ML estimates for possibly hypothetical materials (not first-principles results)

1. monolayer BiOBr on 1T-TaSe2: ML-r2SCAN+rVV10 unrelaxed interfacial cleavage energy 0.23 J/m²
2. 1L GeSe on a NiAl(110) electrode: ML-r2SCAN+rVV10 unrelaxed interfacial cleavage energy 1.50 J/m²
3. 1L PtTe₂ on a Zn(0001) electrode: ML-r2SCAN+rVV10 unrelaxed interfacial cleavage energy 0.58 J/m²
4. 1L MoSSe (S side down) on a VSe₂ electrode: ML-r2SCAN+rVV10 unrelaxed interfacial cleavage energy 0.31 J/m²
5. 1L WSi₂N₄ on a Ru(112̄0) electrode: ML-r2SCAN+rVV10 unrelaxed interfacial cleavage energy 0.87 J/m²
6. 1L SnSe on a PdBi₂ electrode: ML-r2SCAN+rVV10 unrelaxed interfacial cleavage energy 0.46 J/m²
7. 1L ZrNCl on a Tl(101̄0) electrode: ML-r2SCAN+rVV10 unrelaxed interfacial cleavage energy 0.32 J/m²
8. 1L PbI₂ on a PdTe₂ electrode: ML-r2SCAN+rVV10 unrelaxed interfacial cleavage energy 0.20 J/m²
9. monolayer WSe2 on TiSe2: ML-r2SCAN+rVV10 unrelaxed interfacial cleavage energy 0.29 J/m²
10. monolayer arsenene on VTe2: ML-r2SCAN+rVV10 unrelaxed interfacial cleavage energy 0.26 J/m²
11. 1L phosphorene on a NiTe₂ electrode: ML-r2SCAN+rVV10 unrelaxed interfacial cleavage energy 0.34 J/m²
12. 1L GaSe on a PtTe electrode: ML-r2SCAN+rVV10 unrelaxed interfacial cleavage energy 0.28 J/m²
13. 1L GeSe on a HfTe₂ electrode: ML-r2SCAN+rVV10 unrelaxed interfacial cleavage energy 0.31 J/m²
14. 1L GeSe on a Pt(110) electrode: ML-r2SCAN+rVV10 unrelaxed interfacial cleavage energy 3.64 J/m²
15. 1L WSi₂N₄ on an Ag(111) electrode: ML-r2SCAN+rVV10 unrelaxed interfacial cleavage energy 0.45 J/m²
16. 1L ZrNCl on a Rh(111) electrode: ML-r2SCAN+rVV10 unrelaxed interfacial cleavage energy 0.45 J/m²
17. 1L WS₂ on a VN(100) electrode: ML-r2SCAN+rVV10 unrelaxed interfacial cleavage energy 0.57 J/m²
18. 1L BiOI on a Ta(110) electrode: ML-r2SCAN+rVV10 unrelaxed interfacial cleavage energy 0.82 J/m²
19. 1L HfSe₂ on a TaN(100) electrode: ML-r2SCAN+rVV10 unrelaxed interfacial cleavage energy 1.52 J/m²
20. 1L GaTe on a Pd(111) electrode: ML-r2SCAN+rVV10 unrelaxed interfacial cleavage energy 1.44 J/m²
21. 1L PbI₂ on a NbN(100) electrode: ML-r2SCAN+rVV10 unrelaxed interfacial cleavage energy 1.02 J/m²
22. 1L phosphorene on a Ga(010) electrode: ML-r2SCAN+rVV10 unrelaxed interfacial cleavage energy 1.14 J/m²
23. 1L PtSe₂ on a RuAl(110) electrode: ML-r2SCAN+rVV10 unrelaxed interfacial cleavage energy 1.81 J/m²
24. 1L PdS₂ on a Tl(0001) electrode: ML-r2SCAN+rVV10 unrelaxed interfacial cleavage energy 0.52 J/m²